Surrogate-model predictions

surrogate r2SCAN+rVV10 run on R-3m MoB2(10-14) on P4mm BaTiO3(110) (remark: this method failed a lab check: work of separation) finished: work of separation (WoS) = 1.37 J/m^2
surrogate r2SCAN+rVV10 run on orthorhombic GdScO3(001)/hexagonal MoSe2(0001) finished: work of separation (WoS) = 0.46 J/m^2
surrogate r2SCAN+rVV10 run on orthorhombic Co2Si(100)/cubic YbHg(110) finished: work of separation (WoS) = 3.07 J/m^2
surrogate r2SCAN+rVV10 run on tetragonal TiAl(101)/cubic LaZn(110) finished: work of separation (WoS) = 2.4 J/m^2
surrogate r2SCAN+rVV10 run on Fm-3m TiN(100) on P-43m Cu3NbS4(100) (remark: this method failed a lab check: work of separation) finished: work of separation (WoS) = 0.95 J/m^2
surrogate r2SCAN+rVV10 run on orthorhombic ZrSi(001)/orthorhombic Sc2S3(001) (remark: this method failed a lab check: work of separation) finished: work of separation (WoS) = 1.73 J/m^2
surrogate r2SCAN+rVV10 run on cubic NiAl(110)/rhombohedral RbLaO2(0001) (remark: this method failed a lab check: work of separation) finished: work of separation (WoS) = 0.45 J/m^2
surrogate r2SCAN+rVV10 run on cubic HfC(100)/rhombohedral PdCoO2(0001) finished: work of separation (WoS) = 3.88 J/m^2